Estimates, from a fitted model

Each compound, then its ML-estimated band gap [eV]
NaHoMgTe3 | 2.11
Li2PbSe3 | 1.16
Ag5Bi9S10Te6 | 0.36
Cs0.98K0.02SmGeSe4 | 2.25
Yb0.8Sc0.2CoO3 | 1.53
Pb0.19Sn0.81Se | 0.43
Fe2MoSeO7 | 2.27
Ge0.04Sn0.96Te | 0.23
AgAsS | 1.08
F (Fm-3m, cubic) | 6.23
EuVO3.6Al0.4 | 1.34
Sr3ScRhS6 | 1.60
K3PSeS3 | 3.12
Cd0.98Ga0.02Se | 1.78
Li8Al2O7 | 7.23
KSn2Cu3O6 | 2.13
Sb2Pt0.15Se2.85 (Pnma) | 0.98
RhBr3 | 1.50
Na2Zn(SnSe3)2 | 2.14
Zr2InSeN3 | 1.76
Li2.2As0.44Se0.56 | 2.33
Gd2Mg2S2O3 | 4.17
Tl2Zr(AsS3)2 (P-3, trigonal) | 1.64
BaSe0.03O0.97 | 3.99